Neural-network predictions (not simulated directly)

With ML-r2SCAN+rVV10, we obtain for Au₂BiMn₂ (R3̄m) an interband ε_2 at 2 eV of 21.8.
With ML-r2SCAN, we obtain for Sc2Ho2Ag2AuZn (P-4m2) an interband ε_2 at 2 eV of 8.0.
With ML-r2SCAN, we obtain for BHLaTi₂Y (P6/mmm) an interband ε_2 at 2 eV of 18.6.
With ML-r2SCAN, we obtain for Ca2MgIn (Fm-3m) an interband ε_2 at 2 eV of 19.4.
Calculations on InRh₄Zn₅ (P6̄) with ML-r2SCAN yield an interband ε_2 at 2 eV of 18.0.
Calculations on CrPtRh₄ (Pmmm) with ML-r2SCAN yield an interband ε_2 at 2 eV of 31.5.
With ML-r2SCAN, we obtain for As₂PtRh (Pmc2₁) an interband ε_2 at 2 eV of 20.4.
Calculations on AuCuLa (R3̄m) with ML-r2SCAN yield an interband ε_2 at 2 eV of 10.1.